Q: What does ML-HSE06 give for the H interstitial in InCuS2 in I-42d (remark: further charges may be stable)?
A: The transition level ε(+1/0) measured from the VBM is 1.2 eV.

Q: What does ML-r2SCAN give for the (011) surface plane of Ca2Ag3SbPd4 in Immm?
A: The work function Φ is 3.7 eV.

Task: estimate the ML-r2SCAN result for amorphous 57La2O3·43Sc2O3 (remark: a learned potential made the glass).
Answer: static relative permittivity 24

Q: What does ML-r2SCAN, quasi-harmonic to first order give for Mn6Nb6Ga5Si5 in P-3m1?
A: The r²SCAN orientation-averaged coefficient of linear thermal expansion at 300 K is 10 ×10⁻⁶ K⁻¹.